Estimates from a network trained on simulations:

ML-r²SCAN+rVV10 gives MgSb3 (P4_2/n, #86) a K of 35 GPa. ML-r²SCAN gives Zr16Ta8GeIr7 (P4_2/mmc, #131) an Im ε_inter at ħω = 0.75 eV of 64.